ML estimates for known or invented materials (not calculations)

Task: estimate the ML-r²SCAN with HSE06 band edges result for TaSn2 on a Ga2AsP(110) substrate (remark: this method failed a lab check).
Answer: Φ_Bn 1.17 eV

Q: What does ML-r²SCAN with HSE06 band edges give for TaRu on a Si(110) substrate (remark: this method failed a lab check)?
A: The Φ_Bn is 0.56 eV.

Task: estimate the ML-r²SCAN with HSE06 band edges result for MoAl5 on an AlN(10-10) substrate (remark: this method failed a lab check).
Answer: Φ_Bn 2.38 eV

Task: estimate the ML-r²SCAN with HSE06 band edges result for Er3Si5 on a Ga2AsSb(001) substrate (remark: this method failed a lab check; 4f levels left out).
Answer: Φ_Bn -0.13 eV

Q: What does ML-r²SCAN with HSE06 band edges give for Ag3Sb on a BAs(001) substrate (remark: this method failed a lab check)?
A: The Φ_Bn is 1.43 eV.

Task: estimate the ML-r²SCAN with HSE06 band edges result for MgEr on a diamond(111) substrate (remark: this method failed a lab check; 4f levels left out).
Answer: Φ_Bn 4.24 eV

Task: estimate the ML-r²SCAN with HSE06 band edges result for HfMo2 on Si(001) (remark: this method failed a lab check).
Answer: Φ_Bn 0.31 eV

Q: What does ML-r²SCAN with HSE06 band edges give for Nb3Ir on an AlN(10-10) substrate (remark: this method failed a lab check)?
A: The Φ_Bn is 2.66 eV.